Machine-learning estimates for materials that may not exist:

Calculations on a (110)-oriented tetragonal Ti3GaIr4Au6 surface [P42/n] with ML-GGA-PBEsol yield an E_vac − E_F of 4.80 eV.
Calculations on the (11-20) surface of Hf3OsCu2 [P-3m1] with ML-r²SCAN yield an E_vac − E_F of 4.17 eV.